Machine-learning estimates, not calculations

Q: What does estimated r2SCAN+rVV10 give for LaInO$_3$(001) (orthorhombic perovskite structure) covered by In(101) (remark: this method failed a lab check: a work of adhesion's change between two substrates)?
A: The work of separation is 0.9 J/m².

Task: estimate the estimated r2SCAN+rVV10 result for tetragonal AgAlS$_2$(101) deposited on wurtzite-stannite Cu$_2$MgSiSe$_4$(010).
Answer: work of separation 0.4 J/m²

Task: estimate the estimated r2SCAN+rVV10 result for Sn(100) on RuO2(101) (rutile structure) (remark: this method has passed no lab check, and failed one on pairs that react).
Answer: work of separation 1.5 J/m²

Q: What does estimated r2SCAN+rVV10 give for cubic YPd$_3$(110) deposited on orthorhombic CaB$_2$O$_4$(001) (remark: this method failed a lab check: work of separation)?
A: The work of separation is 0.8 J/m².